Output of a DFT surrogate for known or invented materials

Au10Sn17Ti3La3 in P-6 by ML-r²SCAN => resistivity at 300 K 90 μΩ cm
OsMoC in P63mc by ML-r²SCAN => resistivity at 300 K 20.6 μΩ cm
HfCo6P4 in P-6m2 by ML-r²SCAN => resistivity at 300 K 78 μΩ cm
RuBiO4 in Fdd2 by ML-r²SCAN => resistivity at 300 K 91 μΩ cm
ZrSc4N5 in I4/mmm by ML-r²SCAN => resistivity at 300 K 17.8 μΩ cm
BaNSb in P63/mmc by ML-r²SCAN => resistivity at 300 K 73 μΩ cm
PtMn3La12C8 in R3m by ML-r²SCAN => resistivity at 300 K 212 μΩ cm
ZnSc6S4 in C2/m by ML-r²SCAN => resistivity at 300 K 67 μΩ cm
Sn4Ir4Sr3 in I-43m by ML-r²SCAN => resistivity at 300 K 129 μΩ cm
In6V2Mg in R-3m by ML-r²SCAN => resistivity at 300 K 58 μΩ cm
V4Zn2Sb5Pd10 in Pma2 by ML-GGA-PBEsol => resistivity at 300 K 98 μΩ cm
Al3Sn4 in R-3m by ML-r²SCAN => resistivity at 300 K 9.2 μΩ cm
Mo4Co7Nb2 in P4/nmm by ML-r²SCAN => resistivity at 300 K 44.6 μΩ cm
GaHgLa in P63mc by ML-GGA-PBEsol => resistivity at 300 K 67 μΩ cm
TiNdSi2 in Cmcm by ML-r²SCAN => resistivity at 300 K 44.1 μΩ cm
Au3AgPt2 in Amm2 by ML-r²SCAN => resistivity at 300 K 5.0 μΩ cm
InTaNd5Ge3N2 in R3m by ML-GGA-PBEsol => resistivity at 300 K 97 μΩ cm
SrBi4O6 in P4/mmm by ML-r²SCAN => resistivity at 300 K 61 μΩ cm
YBa3N4 in Pm-3m by ML-r²SCAN => resistivity at 300 K 92 μΩ cm
SiRh2Fe in Pmmn by ML-r²SCAN => resistivity at 300 K 18.2 μΩ cm
BaSb3 in Pm-3m by ML-PBEsol with spin–orbit coupling => resistivity at 300 K 44.9 μΩ cm
Ir2Ga8BeTb2Ca4Ba2 in Immm by ML-r²SCAN => resistivity at 300 K 97 μΩ cm
IrUAs in I41md by ML-PBEsol with spin–orbit coupling => resistivity at 300 K 196 μΩ cm
Zn16Co7Ti6 in Fm-3m by ML-r²SCAN => resistivity at 300 K 97 μΩ cm